Calculated results with some random noise added

We ran approximate HSE on a vacancy on the indium sublattice next to zinc substituting for indium (VIn–ZnIn) in cubic In$_{2}$O$_{3}$ (remark: the host may rearrange around Zn_In–v_In(+1); the host may rearrange around v_In(+1)) and found that its binding energy of the complex (positive = bound) for $\mathrm{Zn_{In}}^{×}$ + $\mathrm{V_{In}}^{•}$ ⇌ ($\mathrm{Zn_{In}}$-$\mathrm{V_{In}}$)$^{•}$ is 1.24 eV.
We ran approximate HSE on hafnium substituting for silicon next to carbon substituting for nitrogen (HfSi–CN) in β-Si$_{3}$N$_{4}$ and found that its binding energy of the complex (positive = bound) for $\mathrm{C_{N}}^{•}$ + $\mathrm{Hf_{Si}}^{×}$ ⇌ ($\mathrm{C_{N}}$-$\mathrm{Hf_{Si}}$)$^{•}$ is -0.11 eV.
We ran approximate r²SCAN on Si migration by the interstitial mechanism in La2O3 in P-3m1 (hexagonal, charge 0) and found that its ΔE$_{m}$ for migration in the (0 0 1) plane is 0.96 eV.
When Si on Ga's site next to a vacancy of N in wurtzite GaN in P63mc is calculated with approximate HSE, the transition level ε(+/0) measured from the VBM is 2.75 eV.
When a vacancy on the silicon sublattice next to phosphorus substituting for silicon (VSi–PSi) in O4 Si1 Zr1 in I4$_{1}$/amd is calculated with approximate HSE (remark: P_Si–v_Si can rearrange into a lower defect; v_Si(0) can rearrange into a lower defect; the host may rearrange around v_Si(0); v_Si can rearrange into a lower defect), the binding energy of the complex (positive = bound) for neutral defects is 3.81 eV.
When interstitial lithium next to a vacancy on the hafnium sublattice ($\mathrm{Li_{i}}$–$\mathrm{V_{Hf}}$) in m-HfO$_{2}$ is calculated with approximate HSE (remark: the host may rearrange around v_Hf–Li_i(+1); the host may rearrange around v_Hf(0)), the binding energy of the complex (positive = bound) for $\mathrm{V_{Hf}}^{×}$ + $\mathrm{Li_{i}}^{•}$ ⇌ ($\mathrm{V_{Hf}}$-$\mathrm{Li_{i}}$)$^{•}$ is 1.95 eV.
We ran approximate HSE on $\mathrm{N_{i}}$ diffusion in zinc-blende BAs in F$\bar{4}$3m (1+ charge state) and found that its three-dimensional migration energy is 1.49 eV.
When strontium substituting for zirconium next to aluminum substituting for zirconium (SrZr–AlZr) in m-ZrO$_{2}$ is calculated with approximate HSE (remark: the host may rearrange around Al_Zr–Sr_Zr(0); the host may rearrange around Al_Zr–Sr_Zr(-1)), the transition level ε(0/−) measured from the VBM is 0.43 eV.